Estimates, from a fitted model

Key facts about LiAlS2 [I-42d]
• ML-estimated c-axis lattice constant: 1.148 nm